Calculated results with some random noise added

Task: estimate the approximate HSE06 hybrid DFT result for Lu on Hf's site next to interstitial Cu in monoclinic HfO2 in P21/c.
Answer: E_b for Lu_Hf^- + Cu_i^3+ → (Lu_Hf–Cu_i)^2+ (positive if bound) 0.72 eV